Calculated results with some random noise added

{"formula": "Si", "case": "B_i migration, singly negative", "xc": "approximate hybrid DFT (HSE06)", "migration energy (Em) for three-dimensional transport [eV]": 0.66}
{"formula": "4H-SiC", "sg": "P63mc, no. 186", "case": "migration of the N_C–Vac_C pair, singly negative", "xc": "approximate DFT (r2SCAN)", "ΔEm for migration in the (0 0 1) plane [eV]": 3.74}
{"formula": "monoclinic ZrO2", "sg": "P21/c, no. 14", "case": "He_i migration, net charge 0", "xc": "approximate DFT (r2SCAN)", "ΔEm for migration in the (1 0 0) plane [eV]": 1.75}